All values below are estimates from a machine-learned model of what the named method would give, not calculations or measurements. Some random noise has been added.

The value we adopt for the ML-r2SCAN best-site segregation energy (interface minus semiconductor interior) of a single Li interstitial at an interface site in the Ni3Ge/Si(110) stack (remark: an idealized interface) is about -0.63 eV.
The ML-HSE06 number for the pair binding strength (energy by which the neutral pair lies below its separate neutral constituents) of the nearest-neighbour configuration of a single Al interstitial and the Cu_i defect in rutile GeO2 is about -0.2 eV.
Modelling the first-neighbour pair formed by one Cl atom in an interstitial position and the Zn_i defect in rock-salt MgO with ML-HSE06, one finds that the pair binding energy (neutral charge states, negative if unbound) is about 6.68 eV.
Next is RuAl(110) deposited over N at an areal density of 11.3 nm^-2 on WC-ended W2C(110) (ζ-Fe2N structure) (remark: this method has passed no lab check, and failed one on pairs that react), where ML-r2SCAN+rVV10 puts the relaxed work of separation at 2.37 J/m2.
[ML-HSE06] The incremental binding energy (separate cluster and interstitial minus the combined complex, all neutral) for germanium containing interstitial Al attached to a complex of one vacancy and two B on adjoining lattice sites is about 6.0 eV.
Our ML-r2SCAN estimate of the segregation energy (best interface site versus semiconductor bulk, negative values favour pile-up) for the Cl interstitial at the Ge(001) face beneath a layer of amorphous Al0.8Y0.2O1.5 (remark: an idealized interface; a learned potential made the glass) is about -3.63 eV.
Result for the Cu(001)-on-V2O5(001) (shcherbinaite structure) interface carrying Ti at a dose of 7.3e14 cm^-2 (remark: not checked against measurements), ML-r2SCAN level, relaxed separation work: about 1.49 J/m².
